Estimates, from a fitted model

Columns: ML-estimated room-temperature resistivity [μΩ·cm]; ML-estimated formation enthalpy [eV per atom]; ML-estimated room-temperature thermal conductivity [W/(m K)]
P63/mcm Zr5In3, 182, -0.43, 4.0
PrB2, 49.0, -0.56, 28
CeSn, 134, -0.82, 5.2
B2GdRu (No. 38), 119, -0.61, 13
KFe2Si2, 181, -0.14, 5.7
BaCo2In9, 28.2, -0.19, 27
CePtIn3.69Zn0.31, 42.3, -0.63, 19
Mn3C2, 120, -0.11, 13
Mo2N3, 73, -0.33, 33
VFe2, 94, -0.12, 16
C2/c SrNi4P6, 79, -0.62, 8
WSe, 254, -0.35, 11
Ti1.94Si0.06AlO, 63, -1.64, 15
HoInGe, 52, -0.65, 16
PrPt2B2Ni, 45.4, -0.64, 19
BaCu2P4, 170, -0.53, 1.9
Ti5.831Mn0.119Ga0.85Te2.2, 171, -0.59, 3.2
NdGePt3, 91, -0.94, 9
Mo1.6Fe0.4P, 118, -0.51, 8.0
InNd0.9La0.1Sn, 80, -0.69, 9
Pr0.52Lu0.48As (No. 225), 73, -1.59, 3.8
Ga3Co5 (No. 194), 80, -0.21, 13
La0.7Lu0.3As, 231, -1.62, 2.0
Rh4Si3S, 63, -0.73, 16
DySi2Ni2C, 46.1, -0.62, 20
Al2Hg5, 36.6, -0.05, 21
Ba3Sn13Ir4, 146, -0.50, 5.7
GdSi4Ir9, 142, -0.66, 7.8